Formula  Symmetry  System  Functional  Remark  Result
Ag<sub>8</sub>Ga<sub>8</sub>TeSe<sub>7</sub>S<sub>8</sub>  P1  F substituting for Se, at the allowed chemical potentials that minimize its formation energy  ML-r2SCAN+rVV10 with HSE06 band edges  further charges may be stable  defect formation energy at mid-gap 1.25 eV
KNaLaNbO<sub>5</sub>  P4/nmm  Pm substituting for Na, at the allowed chemical potentials that minimize its formation energy  ML-r2SCAN with HSE06 band edges  further charges may be stable  defect formation energy at mid-gap -1.94 eV
Sr<sub>2</sub>Zn<sub>2</sub>As<sub>3</sub>  C2/m  C substituting for As, at the allowed chemical potentials that minimize its formation energy  ML-r2SCAN with HSE06 band edges  further charges may be stable  defect formation energy at mid-gap 3.24 eV
benitoite-type BaSi<sub>4</sub>O<sub>9</sub>  -  Br substituting for O, at the allowed chemical potentials that minimize its formation energy  ML-r2SCAN with HSE06 band edges  further charges may be stable  defect formation energy at mid-gap 2.87 eV
CsTaB<sub>2</sub>O<sub>6</sub>  Pmn2<sub>1</sub>  Hf substituting for Ta, at the allowed chemical potentials that minimize its formation energy  ML-r2SCAN with HSE06 band edges  further charges may be stable  defect formation energy at mid-gap 0.30 eV
GdSeF  P21/m  O on F's site, in the growth that favours it most  ML-r2SCAN with HSE06 band edges  further charges may be stable  defect formation energy at mid-gap -0.18 eV
CdSnP2  I-42d  K on Cd's site, in the growth that favours it most  ML-r2SCAN+rVV10 with HSE06 band edges  further charges may be stable  defect formation energy at mid-gap 2.46 eV
LaVO<sub>4</sub>  P2<sub>1</sub>/c  F substituting for O, at the allowed chemical potentials that minimize its formation energy  ML-r2SCAN with HSE06 band edges  further charges may be stable  defect formation energy at mid-gap -0.12 eV
Rb<sub>3</sub>Eu(BO<sub>3</sub>)<sub>2</sub>  Pnnm  Br substituting for O, at the allowed chemical potentials that minimize its formation energy  ML-r2SCAN with HSE06 band edges  further charges may be stable  defect formation energy at mid-gap 1.69 eV
Cs2CaMgSb2  P-4m2  Cs vacancy, in the growth that favours it most  ML-r2SCAN+rVV10 with HSE06 band edges  further charges may be stable  defect formation energy at mid-gap 0.45 eV
Ba<sub>2</sub>ZnO<sub>3</sub>  C2/c  I substituting for O, at the allowed chemical potentials that minimize its formation energy  ML-r2SCAN with HSE06 band edges  further charges may be stable  defect formation energy at mid-gap 2.34 eV
LiSnSe<sub>2</sub>  P-1  F substituting for Se, at the allowed chemical potentials that minimize its formation energy  ML-r2SCAN with HSE06 band edges  further charges may be stable  defect formation energy at mid-gap 0.95 eV
MgHgSi<sub>2</sub>P<sub>4</sub>  I-4  Mg antisite on the Hg site, at the allowed chemical potentials that minimize its formation energy  ML-r2SCAN with HSE06 band edges  further charges may be stable  defect formation energy at mid-gap -0.04 eV
BiSc(BO3)2  R-3  interstitial H, in the growth that favours it most  ML-r2SCAN with HSE06 band edges  further charges may be stable  defect formation energy at mid-gap 1.29 eV
GeSi<sub>7</sub>  P-43m  Na in an interstitial position  an ML model of the study of a defect (r2SCAN, against HSE06's band edges)  further charges may be stable  energy of formation of the defect with the Fermi energy at the gap centre, in the growth limit that favours it 1.48 eV
AgCdO<sub>2</sub>  C2/m  O-site vacancy, at the allowed chemical potentials that minimize its formation energy  ML-r2SCAN with HSE06 band edges  further charges may be stable  defect formation energy at mid-gap 0.97 eV